According to ML-r²SCAN+U and HSE06, FeSrF₅ (C2/c, monoclinic) has a static dielectric constant of 7.1. According to ML-r2SCAN meta-GGA, LiMo2BO8 (C2/c) has a static dielectric constant of 9.3. At the ML-r²SCAN+U, with HSE06's ε∞ level, FeSbO₄ (I4̄2m, tetragonal) shows a static dielectric constant of 14.1. According to ML-r²SCAN and HSE06, Hf₂Sc₆KN₉ (P3̄m1, trigonal) has a static dielectric constant of 39.0. At the ML-r²SCAN and HSE06 level, PaTlCs₂F₈ (I4̄m2, tetragonal) shows a static dielectric constant of 10.8. According to ML-r²SCAN+U, with HSE06's ε∞, Li₂FeCO₇P (P2₁, monoclinic) has a static dielectric constant of 7.5. At the ML-r²SCAN and HSE06 level, Ru₂SnZrLi₈O₁₂ (C2, monoclinic) shows a static dielectric constant of 18.7. According to ML-r2SCAN meta-GGA, Bi₃S₄Cl (R3m, rhombohedral) has a static dielectric constant of 41.9.